Machine-learning estimates, not calculations

* diamond cubic Si in Fd-3m, complex of a cobalt atom at an interstitial site and an extra, interstitial nitrogen atom: ML-estimated HSE06 binding energy (positive if they attract) (Fermi level at mid-gap) 1.27 eV
* hafnon, HfSiO4, one I atom in place of a host O atom and the N interstitial on neighbouring sites: estimated HSE06 binding energy evaluated at the valence band's top -1.95 eV
* Hf0.5Zr0.5O2 in hafnia's polar orthorhombic form, with Hf and Zr in alternate (001) planes, B replacing a Hf atom next to an O_Hf substitution: ML-estimated HSE06 E_B (neutral) 1.48 eV
* monoclinic HfO2, complex of the Nb_Hf substitutional defect and a single C interstitial at nearest-neighbour separation: ML-predicted HSE06 pair binding energy (Nb_Hf(-1) + C_i(-2) → Nb_Hf–C_i(-3)) 0.23 eV
* InGaZnO4 in P2/m, substitutional As on the O site as a nearest neighbour of the Zn_Ga substitutional defect, an ordered alloy: ML-predicted HSE06 complex binding energy for total charge +4 3.22 eV
* cubic GaAs, Li_i defect next to one W atom in place of a host Ga atom: ML-predicted HSE06 binding energy of the neutral pair 0.63 eV
* wurtzite GaN, interstitial Be atom with a single H interstitial as its nearest neighbour: surrogate HSE06 binding energy (attraction positive) for Be_i(+2) + H_i(+1) → Be_i–H_i(+3) -0.73 eV
* C-type Sc2O3, Si substituting for O and one Nb atom in place of a host Sc atom side by side: surrogate HSE06 binding energy (positive if they attract) (Nb_Sc(+1) + Si_O(-2) → Nb_Sc–Si_O(-1)) 1.95 eV
* monoclinic ZrO2, Hf occupying one Zr site next to one Be atom in an interstitial position: ML-HSE06 binding energy with the Fermi level at mid-gap 0.04 eV
* α-quartz GeO2 in P3121, substitutional La on the Ge site directly beside Cl substituting for O: estimated HSE06 binding energy of the complex formed via Cl_O(+1) + La_Ge(-1) → Cl_O–La_Ge(0) 1.46 eV
* rutile SnO2 in P42/mnm, first-neighbour pair formed by In on the Sn sublattice and Na substituting for Sn: ML-HSE06 equilibrium binding energy at the valence band's top 0.81 eV
* wurtzite BeO in P63mc, one Fe atom in place of a host Be atom adjacent to one Sr atom in place of a host Be atom: ML-predicted HSE06 binding energy for Fe_Be(-1) + Sr_Be(0) → Fe_Be–Sr_Be(-1) 0.45 eV